Within ML-r²SCAN+rVV10, amorphous Se79Mg21 oxide (remark: a learned potential made the glass) is found to have a formation energy per atom of -1.37 eV per atom.
amorphous Mo54Ti20P10Nb16 was studied in ML-r2SCAN (remark: a learned potential made the glass), where its formation energy per atom equals -0.04 eV per atom.
a-Sn19.4Zn9.5Ga9.1O62 was studied in ML-r²SCAN+rVV10 (remark: a learned potential made the glass), where its formation energy per atom equals -1.77 eV per atom.
Te0.58Ta0.33Ag0.09 glass was studied in ML-r²SCAN+rVV10 (remark: a learned potential made the glass), where its formation energy per atom equals -0.18 eV per atom.